Surrogate-model predictions for real and hypothetical materials (not first-principles results)

ML-r2SCAN meta-GGA run on Sr8Zr3Ge3O20 (#42) (remark: without LO-TO splitting) finished: highest optical phonon frequency at Γ = 847 cm^-1
ML-r2SCAN meta-GGA run on ScPdAlSn (#63) finished: plasma energy ħω_p = 4.01 eV